## KLaRh2O6 [#31], neutral lanthanum vacancy (VLa), La-rich growth conditions
ML-r2SCAN+U results
defect formation energy: 10.88 eV